ML-r2SCAN predicts that MgHf2Mo (P4/mmm) has an unscreened plasma frequency of 4.18 eV.
ML-r2SCAN gives the (110) surface of Pa5As4 (I4/m) a WF of 3.19 eV.
ML-r2SCAN gives a (01-12)-oriented Cu4Si2Pb6SeO15 surface (P-3m1) a VBM depth below vacuum of 5.15 eV.
ML-r2SCAN gives Y10Al3Co4Rh4 (P63/mmc) an unscreened plasma frequency of 1.53 eV.
ML-r2SCAN predicts that Mn4AlSnC2 (Cm) has an electrical resistivity at 300 K of 53 μΩ·cm.
ML-r2SCAN with HSE06 band edges predicts that a v_Se center in Ga2SbAsSe2 (P3m1) (in the growth that favours it most) (remark: further charges may be stable) has a defect formation energy with EF halfway between the VBM and CBM of 1.56 eV.
ML-r2SCAN with HSE06 band edges predicts that a W_Nb center in gallium niobate (GaNbO4) (C2/m) (remark: further charges may be stable) has an ε(0/-1) − Ev of 4.87 eV.
ML-r2SCAN+rVV10 with HSE06 band edges predicts that a ZrSiS contact to ML MoSe2 (remark: this method failed a lab check) has a φBn of 1.06 eV.
ML-r2SCAN+rVV10 predicts that melt-quenched amorphous IGTO (Sn:In:Ga = 38:34:28) (remark: a learned potential made the glass) has an energy of formation of -1.83 eV/atom.
ML-r2SCAN+rVV10 gives a (0 1 0)-oriented BaPrO2Br surface (Cmcm) (remark: 4f levels left out) a VBM depth below vacuum of 6.09 eV.
ML-r2SCAN gives a (1 1 1)-oriented VW2B surface (Cmcm) a WF of 4.80 eV.
ML-r2SCAN predicts that CsLa7Pt7C8N14 (P41) has a modulus of elasticity in shear of 31.6 GPa.
ML-r2SCAN predicts that Zr2Cu on AlGaAs2(001) has a γ_int of -0.59 J m-2.
ML-HSE06 gives Na3Al3TlAs7O24 (Cm) an optical dielectric constant of 2.81.
an ML model of the study of adsorption in HSE06 (starting from r2SCAN's structures) gives a (1 0 5)-oriented Sc4NbO5 surface (Immm) an OH adsorption energy (HSE06) of -1.96 eV.
ML-r2SCAN+rVV10 with HSE06 band edges gives monolayer SnO on Cu(100) (remark: this method failed a lab check) a φBn of 1.59 eV.
ML-HSE06 gives a (0 1 0)-oriented CrVO4-type indium vanadate surface (from the bulk band edges) a VBM depth below vacuum of 9.99 eV.
ML-optB86b-vdW gives Sr3SnSe4 (R-3m) a formation enthalpy of -1.72 eV/atom.
ML-r2SCAN+rVV10 with HSE06 band edges predicts that P42/mnm MoO2(001) on P-3m1 BaMg2P2(10-11) (remark: this method failed a lab check) has a φBn of 0.82 eV.
ML-r2SCAN gives a (0 0 1)-oriented TaIrGe surface (Pnma) a WF of 4.54 eV.
ML-r2SCAN predicts that Rb4Sn2I3Cl9 (Amm2) has a modulus of elasticity in shear of 5.4 GPa.
ML-r2SCAN+U gives KCoCr2O8 (C2/m) a bulk modulus of 37.0 GPa.
ML-HSE06 gives a (0 0 1)-oriented Ag2HgSnS4 surface (I-42m) (from the bulk band edges) a VBM depth below vacuum of 5.71 eV.
an ML model of the study of adsorption in HSE06 (starting from r2SCAN+rVV10's structures) gives a (1 1 0)-oriented MgZrGeO5 surface (P-1) an energy of hydrogen adsorption with the Heyd–Scuseria–Ernzerhof (HSE06) functional of 0.69 eV.